{"compound": "Ge₄As₁₈Sb₇Te₆₄Se₇ glass (at.%)", "method": "an ML model of a learned potential", "mass density (ρ) [g/cm³]": 5.52}